Approximate values: calculated results with some random noise added.

Density functional theory with approximate DFT-r2SCAN puts the upper limit of the migration energy for three-dimensional diffusion for Ag migration by the interstitial mechanism in YF3 (Pnma, orthorhombic, charge 0, unpaired electrons: 1) at about 1.31 eV.
We report the approximate DFT-HSE06 interstitial energy in the Al₀.₅Ga₀.₅As interior with respect to the main interface site for interstitial Cu at the Al₀.₅Ga₀.₅As/GaAs(001) interface (impurity sheet density 1.56×10¹⁴ cm⁻²) as -0.06 eV.
Using approximate r2SCAN (Ansatz, on VASP's structure), we find that the bulk-to-site segregation energy for a-Y₀.₃₃Si₀.₆₇/Si contact sample #4 with Si-site P in the film (site #3, neighbors 3 × Y, 3 × Si) is about -1.0 eV.
Modelling diffusion of titanium-site tungsten via titanium vacancies in hcp Ti with approximate DFT-r2SCAN, one finds that the highest transition state energy for dopant hopping is 0.67 eV.
According to approximate DFT-r2SCAN, the segregation energy from bulk InP for substitutional B on the Ga or In site at the In₀.₅Ga₀.₅As/InP(001) heterointerface (impurity sheet density 0.72×10¹⁴ cm⁻²) equals about -0.08 eV.
For a defect pair of manganese incorporated on the gallium sublattice and a gallium vacancy in alpha-GaN, the (3-/2-) thermodynamic transition level below the conduction band edge at the approximate DFT-HSE06 level of theory is 0.95 eV.
With exchange and correlation described by approximate DFT-HSE06, the binding energy of the complex (isolated defects minus complex) for neutral pair from neutral constituents for Ge on Zr's site next to Si on Zr's site in monoclinic ZrO2 (P21/c) is 0.41 eV.
Turning to Ga on Mg's site next to Ti on Mg's site in MgO (Fm-3m), the approximate DFT-r2SCAN lowest obtained energy ΔE_min at 4.21 Å defect spacing and charge +3, measured from the closest-pair configuration amounts to about -0.29 eV.
Our approximate DFT-HSE06 estimate of the binding energy of the complex (isolated defects minus complex) for neutral pair from neutral constituents for a defect pair of magnesium incorporated on the silicon sublattice and a silicon vacancy in 4H-SiC (remark: Mg_Si–v_Si(0) can rearrange into a lower defect; Mg_Si–v_Si can rearrange into a lower defect; v_Si can rearrange into a lower defect) is 1.0 eV.
[approximate DFT-HSE06] The metastable (1+/2+) thermodynamic transition level below the conduction band edge for a defect pair of tin incorporated on the gallium sublattice and an oxygen vacancy in indium gallium zinc oxide InGaZnO₄ (#10, atomically ordered alloy) is 1.98 eV.
At the approximate DFT-HSE06 level, the energy barrier for migration within the (0 0 1) plane for interstitial platinum (Ptᵢ) diffusion in hexagonal La₂O₃ (doubly positive) is 1.8 eV.
For a system consisting of P63/mmc Co(0001) on P63mc ZnO(0001)A (remark: this method failed a lab check: a barrier's change between two metals on one substrate), the approximate r2SCAN+rVV10 with HSE06 band edges hole Schottky barrier is about 1.98 eV.
The approximate DFT-r2SCAN number for the energy barrier for migration within the (0 0 1) plane of interstitial boron (Bᵢ) diffusion in wurtzite AlN (triply positive) is about 1.0 eV.
At the approximate r2SCAN+rVV10 with HSE06 band edges level, the Ec(GaAs) - Ec(C) for a F4̄3m GaAs(100)/Fd3̄m C(100) junction is about -3.28 eV.
The table lists the approximate DFT-HSE06 metastable (2-/1-) thermodynamic transition level below the conduction band edge for La on Hf's site next to La on Hf's site in HfZrO4 (Pc, an ordered alloy) (remark: La_Hf–La_Hf(-2) can rearrange into a lower defect; La_Hf–La_Hf can rearrange into a lower defect) as 4.8 eV.
Here the binding energy of the complex (isolated defects minus complex) for (Sc_Zr-Ti_Zr)[2+] from Sc_Zr[1+] + Ti_Zr[1+] for Sc on Zr's site next to Ti on Zr's site in monoclinic ZrO2 (P21/c) (remark: the host may rearrange around Sc_Zr–Ti_Zr(+2); the host may rearrange around Sc_Zr(+1)) is given by approximate PBE0 as -0.31 eV.
Based on approximate DFT-r2SCAN, the interfacial segregation energy (Si bulk reference) for interstitial copper at the interface of Si₀.₇₅Ge₀.₂₅ grown on (110)-oriented silicon (impurity sheet density 0.6×10¹⁴ cm⁻²) (remark: the alloy is an ordered stand-in) is estimated at 0.0 eV.
Result for a defect pair of cadmium incorporated on the indium sublattice and zinc incorporated on the indium sublattice in zinc-blende InP (remark: the host may rearrange around Cd_In–Zn_In(0)), approximate DFT-HSE06 level, binding energy of the complex (isolated defects minus complex) for neutral pair from neutral constituents: about 0.55 eV.
